Machine-learning estimates for real and hypothetical materials (not calculations)

Formula & Functional & Remark & Unrelaxed work of separation [J/m²] \\
\hline
crystalline MoOsC2 on amorphous HfO2 with 2 O/nm² between them & ML-DFT (r2SCAN) & a learned potential made the glass & 2.6 \\